ML-r²SCAN predicts that Ho3RuO7 [#38] has an elastic constant (C13) of 83 GPa.
ML-r²SCAN gives Hf2GaC2 [#12] an elastic constant (C13) of 84 GPa.
ML-r2SCAN and PBEsol+U gives Cu2AgAs2HF4 [P3m1] an elastic constant (C13) of 26 GPa.
ML-r²SCAN gives Ga7Mg [#139] an elastic constant (C13) of 51 GPa.